1L gallium telluride contacted by zirconium carbide (100) / ML-r2SCAN+rVV10 with HSE06 band edges (remark: this method failed a lab check) / n-type barrier height: 0.49 eV